Estimates, from a fitted model

# ML-estimated dielectric constant ε_∞
Mn2SiS3Te = 6.8
PbZr0.1Ti0.9O3 = 5.8
La3DyH4O4 = 4.54
RbNb3W2O12 = 4.99
Eu0.05Yb0.95F3 = 2.39
BiN = 15.2
PrSrO3 = 4.11